Estimates for ideal, clean interfaces

Pm-3m ScPt(110) on Fm-3m Fe3Al(110); ML-r²SCAN+rVV10; W_sep: 3.22 J m-2
Pm-3m Sr3SnO(100) deposited on Cmcm YSi(001); ML-r²SCAN+rVV10; W_sep: 1.39 J m-2
Be(0001) on HfO2(111) (baddeleyite structure); ML-r²SCAN+rVV10 (remark: this method failed a lab check: a work of adhesion's change between two substrates); W_sep: 1.09 J m-2
Fd-3m LiZn(111) on P-3m1 Sb2Te(0001); ML-r²SCAN+rVV10; W_sep: 1.05 J m-2
P4/mmm PdHg(110) on R-3 ZnTiO3(0001); ML-r²SCAN+rVV10 (remark: this method failed a lab check: work of separation); W_sep: 0.91 J m-2
Pnma La2TiO5(001) deposited on P4/nmm SnO(001); ML-r²SCAN+rVV10; W_sep: 0.46 J m-2
P63/mmc Ru2B3(10-12) deposited on P63/mmc Ti2AlN(10-10); ML-r²SCAN+rVV10; W_sep: 3.9 J m-2
Pm-3m PaIr3(111) deposited on Fm-3m Ba2MgWO6(111); ML-r²SCAN+rVV10 (remark: this method failed a lab check: work of separation); W_sep: 2.23 J m-2
Fd-3m YRh2(111) on P63/mmc Tc(10-11); ML-r²SCAN+rVV10; W_sep: 3.92 J m-2
Pm-3m FeRh(111) deposited on P-3m1 MgCl2(0001); ML-r²SCAN+rVV10 (remark: this method failed a lab check: work of separation); W_sep: 0.46 J m-2
P4/mmm MnGa(001) on Pnnm OsP2(101); ML-r²SCAN+rVV10 (remark: this method failed a lab check: work of separation); W_sep: 3.44 J m-2
Pm-3n V3Sb(110) deposited on P3121 BeF2(10-10); ML-r²SCAN+rVV10 (remark: this method failed a lab check: work of separation); W_sep: 1.3 J m-2
I4/mcm CuAl2(110) deposited on Fm-3m HfN(100); ML-r²SCAN+rVV10; W_sep: 2.01 J m-2
P6/mmm YSi2(10-10) deposited on Fd-3m CoCr2O4(110); ML-r²SCAN+rVV10 (remark: this method failed a lab check: work of separation); W_sep: 1.59 J m-2
P-6m2 NbN(10-10) deposited on P-6m2 WC(11-20); ML-r²SCAN+rVV10; W_sep: 3.3 J m-2
Ta2C(0001) covered by Y(0001); ML-r²SCAN+rVV10 (remark: this method has passed no lab check, and failed one on pairs that react); W_sep: 3.38 J m-2
LaAlO3(11−20) covered by Pb(111); ML-r²SCAN+rVV10 (remark: this method failed a lab check: a work of adhesion's change between two substrates); W_sep: 0.48 J m-2
P42/mnm TaO2(100) deposited on I4/mcm Mo5Ge3(110); ML-r²SCAN+rVV10; W_sep: 1.83 J m-2
P312 SrGeTeO6(11-20) on R-3c Ga2O3(10-11); ML-r²SCAN+rVV10; W_sep: 1.75 J m-2
P2/c Lu2WO6(001) deposited on Ia-3 Y2O3(110); ML-r²SCAN+rVV10; W_sep: 2.45 J m-2
Pm-3m LuMg(100) deposited on Im-3m Ta(100); ML-r²SCAN+rVV10; W_sep: 2.93 J m-2
Fm-3m Rb2Te(110) deposited on F-43m InAs(100); ML-r²SCAN+rVV10; W_sep: 0.47 J m-2
P-421c Pd4S(100) deposited on P21/c Pd7Se2(10-1); ML-r²SCAN+rVV10; W_sep: 2.92 J m-2
R32 Ni3Se2(01-12) on Pm-3m HoRh(100); ML-r²SCAN+rVV10; W_sep: 2.86 J m-2
Fd-3m ZnCr2O4(100) on Cmme Pb2OClF(010); ML-r²SCAN+rVV10; W_sep: 1.04 J m-2
P63/mcm Hf5Si3(10-10) on Pnma LaCrO3(100); ML-r²SCAN+rVV10 (remark: this method failed a lab check: work of separation); W_sep: 3.52 J m-2
C2/m NbAs2(20-1) deposited on P63/m Nb3Se4(10-10); ML-r²SCAN+rVV10; W_sep: 1.46 J m-2
P6/mmm VB2(10-12) deposited on Fm-3m GeTe(100); ML-r²SCAN+rVV10 (remark: this method failed a lab check: work of separation); W_sep: 2.45 J m-2
Ni(111) on BaO-ended BaZrO3(001) (cubic perovskite structure); ML-r²SCAN+rVV10 (remark: this method failed a lab check: a work of adhesion's change between two substrates); W_sep: 1.04 J m-2
SnO(001) covered by In(101); ML-r²SCAN+rVV10 (remark: this method failed a lab check: a work of adhesion's change between two substrates); W_sep: 0.36 J m-2
Pm-3m CoAl(110) deposited on P42/nmc Zn3P2(100); ML-r²SCAN+rVV10 (remark: this method failed a lab check: work of separation); W_sep: 2.42 J m-2
P63/mmc Hf(10-10) on R-3m PdCoO2(01-15); ML-r²SCAN+rVV10; W_sep: 4.97 J m-2